1. P4/nmm ThOS(001) on C2/m Al2O3(100): ML-r2SCAN+rVV10 with HSE06 band edges conduction band offset E<sub>c</sub>(ThOS) − E<sub>c</sub>(Al<sub>2</sub>O<sub>3</sub>) -4.09 eV
2. Cs<sub>3</sub>Y<sub>2</sub>ScS<sub>6</sub> (space group C2/m): ML-r2SCAN+rVV10 shifted to the HSE06 gap Abbe number 14.4